Estimates, from a fitted model

For each compound: ML-estimated bandgap [eV]; ML-estimated volume per atom [Å³]; ML-estimated thermal conductivity [W m⁻¹ K⁻¹]; ML-estimated Debye temperature [kelvin]; ML-estimated bulk modulus [GPa]
DyGd<sub>6</sub>FePt<sub>6</sub>O<sub>24</sub> = 1.8 12.3 3.88 367 194
Na<sub>4</sub>Fe<sub>2</sub>S<sub>5</sub> = 1.3 22 2.26 265 30.5
Cu1.92O0.96N0.072I0.048 (Pn-3m) = 2.4 13.3 3.04 188 103
NaH<sub>2</sub>BSe<sub>3</sub> = 3.2 21 1.10 169 11.9
La0.9Gd0.1P = 0.43 27 2.06 305 84
GaPbClO2 = 3.5 18.0 1.69 233 52
InHg<sub>4</sub>As<sub>0.75</sub>Br<sub>5.25</sub> = 2.2 30 0.323 116 21.7
YMoN3 = 1.7 13.8 7.7 421 95
CsYSnS<sub>4</sub> = 2.7 29 1.01 198 26.0
BaLuTe3 = 1.1 35 0.82 165 37.0
EuCu<sub>2</sub>SiSe<sub>4</sub> = 2.2 23 1.13 223 54
SrV<sub>2</sub>Cu<sub>2</sub>Ge<sub>2</sub>O<sub>12</sub> = 2.2 12.5 2.21 439 87
F<sub>8</sub>In<sub>2</sub>Se<sub>6</sub>Sr<sub>7</sub> = 2.2 21 1.43 271 58
RbH<sub>3</sub>C<sub>2</sub>S<sub>3</sub> (P2<sub>1</sub>/c, no. 14) = 3.9 17.8 1.37 200 10.9
ZrSe<sub>2</sub>Br<sub>12</sub> = 2.5 34 0.56 122 9.8
BaSr2B2O6 = 5.8 14.1 1.99 316 70
Cs2SnI5.18Cl0.82 = 1.4 43 0.374 101 10.4
K<sub>2</sub>Sn<sub>3</sub>O<sub>7</sub> (P2<sub>1</sub>/m, no. 11) = 3.5 14.9 5.2 373 88
Pb0.9Sr0.1S = 0.9 26 0.95 201 51
La3GaCuS7 = 2.5 23 1.13 289 64
TiSnS<sub>3</sub> = 0.80 22 1.22 248 31.7
NaTe<sub>2</sub>O<sub>6</sub> = 2.6 13.0 3.73 380 86
La1.76Y0.24SSe2 = 1.9 26 1.10 248 67
NdFe2GaO6 = 2.0 11.2 4.69 497 176
Ag3SBr0.1I0.9 (Pm-3m) = 1.0 23 0.257 138 44.2
LiGeB6 = 2.3 9.2 19.5 945 141
Cs<sub>2</sub>ZnGeSe<sub>4</sub> = 2.5 33 0.72 148 17.6
LuScO<sub>3</sub> = 5.9 12.0 3.33 492 178
LaAg(MoO4)2 = 3.1 14.3 1.56 295 80
Tb4InSbS9 = 2.1 22 0.73 272 66
KLiYNbO<sub>5</sub> = 4.5 13.6 1.86 448 83
In<sub>1.5</sub>Cu<sub>0.3</sub>Se<sub>2.7</sub> = 1.1 27 2.26 194 37.2